Machine-learning estimates, not calculations

{"formula": "monoclinic ZrTe3(001) deposited on hexagonal LaGa2(10-12)", "xc": "estimated r2SCAN+rVV10", "work of interfacial separation [J/m2]": 1.29}
{"formula": "Pbcn Mo2C(111) on Pnnm RuSb2(010)", "xc": "estimated r2SCAN+rVV10", "remark": "this method failed a lab check: work of separation", "work of interfacial separation [J/m2]": 2.86}
{"formula": "hexagonal Hf5Al3N(10-11) deposited on hexagonal Zr5Al3C(10-11)", "xc": "estimated r2SCAN+rVV10", "work of interfacial separation [J/m2]": 3.6}
{"formula": "cubic TbHg(111) deposited on monoclinic Y2Si2O7(010)", "xc": "estimated r2SCAN+rVV10", "remark": "this method failed a lab check: work of separation", "work of interfacial separation [J/m2]": 1.79}
{"formula": "rock-salt NbN(100) deposited on zinc-blende AgI(110)", "xc": "estimated r2SCAN+rVV10", "remark": "this method failed a lab check: work of separation", "work of interfacial separation [J/m2]": 0.57}
{"formula": "orthorhombic ScSi(001) deposited on cubic BAs(110)", "xc": "estimated r2SCAN+rVV10", "remark": "this method failed a lab check: work of separation", "work of interfacial separation [J/m2]": 1.74}
{"formula": "cubic CoSi(100) deposited on rhombohedral LiPb(10-11)", "xc": "estimated r2SCAN+rVV10", "work of interfacial separation [J/m2]": 1.74}
{"formula": "orthorhombic V6Si5(010) deposited on β-Co(100)", "xc": "estimated r2SCAN+rVV10", "work of interfacial separation [J/m2]": 4.95}
{"formula": "Fm-3m Ar(110) on F-43m CuCl(110)", "xc": "estimated r2SCAN+rVV10", "work of interfacial separation [J/m2]": 0.17}
{"formula": "fcc Cu(100) deposited on orthorhombic RuP2(001)", "xc": "estimated r2SCAN+rVV10", "remark": "this method failed a lab check: work of separation", "work of interfacial separation [J/m2]": 2.68}
{"formula": "body-centered cubic Li(111) deposited on cubic Ni3Ge(110)", "xc": "estimated r2SCAN+rVV10", "work of interfacial separation [J/m2]": 2.72}
{"formula": "monoclinic SrBiO3(010) deposited on cubic ZrO2(110)", "xc": "estimated r2SCAN+rVV10", "work of interfacial separation [J/m2]": 1.87}
{"formula": "cubic YB6(110) deposited on cubic GaAs(100)", "xc": "estimated r2SCAN+rVV10", "remark": "this method failed a lab check: work of separation", "work of interfacial separation [J/m2]": 1.52}
{"formula": "K(110) on PdCoO2(01−12) (delafossite structure)", "xc": "estimated r2SCAN+rVV10", "remark": "this method has passed no lab check, and failed one on pairs that react", "work of separation (WoS) [J/m2]": 1.16}
{"formula": "CsCl-type VTc(100) deposited on tetragonal Ta2Ni(101)", "xc": "estimated r2SCAN+rVV10", "work of interfacial separation [J/m2]": 5.69}
{"formula": "cubic TaN(100) deposited on cubic CdSe(100)", "xc": "estimated r2SCAN+rVV10", "remark": "this method failed a lab check: work of separation", "work of interfacial separation [J/m2]": 1.1}